formula  theory  remark  result
Pm-3m ScRh3(100) on P3121 Te(10-10)  ML-r2SCAN+rVV10 with HSE06 band edges  this method failed a lab check  φBn 0.3 eV
β-AlxIn1−xGaO3 (x = 0.5)/β-AlInxGa1−xO3 (x = 0.5) heterostructure, coherently strained to (001)-oriented β-Al0.75Ga1.25O3  an ML model of a dielectric-dependent hybrid+SOC  this method failed a lab check  band offset VBM(first layer) − VBM(second layer) 0.2 eV